amorphous As70Co30 oxynitride with 19% N; ML-r2SCAN with HSE06's shift (remark: a learned potential made the glass; this method failed a lab check); estimated Tauc optical gap: 3.7 eV
amorphous Hf–Ca–Si–O (20 at.% Hf, 11.1 at.% Ca, 5.9 at.% Si and 63 at.% O); ML-r2SCAN with HSE06's shift (remark: a learned potential made the glass; this method failed a lab check); estimated Tauc optical gap: 5.7 eV
amorphous Ti38Si37B25 oxynitride with 33% N; ML-r2SCAN with HSE06's shift (remark: a learned potential made the glass; this method failed a lab check); estimated Tauc optical gap: 3.5 eV
amorphous Ga5Bi3Ge2; ML-r2SCAN with HSE06's shift (remark: a learned potential made the glass; this method failed a lab check); estimated Tauc optical gap: 0.6 eV